All results below come from a machine-learned surrogate that estimates what the named method would give; none is a calculation or measurement. Some random noise has been added.

Going by ML-HSE06, the pair binding energy (energy of the isolated neutral defects minus that of the neutral pair) for the 1NN complex of the Fe_Ge substitutional defect with Se occupying one Ge site in SiGe, ordered as zinc blende (the real alloy is random) should be 1.87 eV.
The value we adopt for the ML-HSE06 neutral-pair binding energy of the 1NN complex of Sb substituting for O with an interstitial S atom in SnO (P4/nmm) is 0.6 eV.
Applied to Se on the Si sublattice at the Si(001) face beneath a layer of Zr3Ga2 (remark: an idealized interface), ML-r2SCAN gives the interface segregation energy (referenced to the dopant inside the semiconductor, negative if the best interface site attracts it) as -2.2 eV.
Estimated interfacial segregation energy for the CaGe/Si(001) interface with an extra B atom between lattice sites (remark: an idealized interface) (ML-r2SCAN): -2.7 eV.
Q: What is the ML-HSE06 neutral complex binding energy for a single Ag adatom next to one Pt atom adsorbed on the sheet in monolayer MoTe2? A: 2.4 eV.
As for the Al(001)/HfC(110) (rock salt structure) interface after the addition of 13.2 atoms/nm² of S (remark: this method has passed no lab check, and failed one on pairs that react), the work of separation after relaxation with ML-r2SCAN+rVV10 comes out at 1.92 J/m2.
Modelling an interstitial Au atom at an interface site in the HfMo2 (relaxed from COD 1522747)/Si(110) stack (remark: an idealized interface) with ML-r2SCAN, one finds that the segregation energy (energy change on moving the dopant from inside the semiconductor to its most stable interface site) is -3.66 eV.
Estimated interface segregation energy (lowest-energy interface site minus semiconductor bulk site) for substitutional Bi where Y meets Si(110) (remark: an idealized interface) (ML-r2SCAN): about -1.7 eV.
